Estimates, from a fitted model

For each compound: ML-estimated lattice thermal conductivity [W/(m K)]; ML-estimated formation enthalpy per atom [eV per atom]; ML-estimated Debye temperature [K]
Mg3GeSe2: 2.23 -1.04 340
Cu2MgCO4: 2.68 -1.58 380
Fe0.4Ni0.6Sb2: 3.38 -0.15 280
GaCu3Sb3: 2.77 -0.09 260
TaCuSn: 3.39 -0.05 280
YbMg2Pb2: 2.35 -0.39 180
SbCoSn: 4.33 -0.12 310
NiRhP8: 18.3 -0.40 530
K3Y3HfS8: 1.82 -2.09 270
Ti3.47Zr1.53Sn3 (space group P63/mcm, No. 193): 5.6 -0.58 320
EuCd2Bi2: 1.30 -0.45 140
RuGe3: 3.24 -0.20 370
AsNS3: 2.83 0.08 200
GeGd4Te7 (space group P-3m1): 1.02 -1.32 200
AlP0.4Sb0.6: 19.3 -0.45 350
Co1.98Mn0.02Te3O8: 2.16 -1.22 270
YbV2Sb2: 4.97 -0.54 220
ZnCa(NiP)2: 4.98 -0.79 380
NaPS2: 1.51 -0.72 250
Sm2Fe2C3: 9.3 -0.37 380
Ge2NiFe2: 3.38 -0.17 370
Sr9In7Sb10As3: 0.90 -0.80 200
RuGe0.52Sb2Te0.48: 2.01 -0.25 260
Cu0.53Ag0.47InTe2 (space group I-42d, No. 122): 2.03 -0.31 180
CrSiS3: 5.9 -0.86 340
AgGa0.9B0.1C4N4 (space group P-43m): 2.05 0.31 140
KCa3GaHgSb4: 0.67 -0.75 200
Ba0.92Fe4Bi0.7224Sb11.3176: 1.60 -0.20 280
SmMn6Sn5.7Si0.3: 2.39 -0.22 310
LaCu0.76Au0.49As2: 2.01 -0.85 260
SrSnAs2: 1.89 -0.68 220
InSb2Te: 1.11 -0.19 190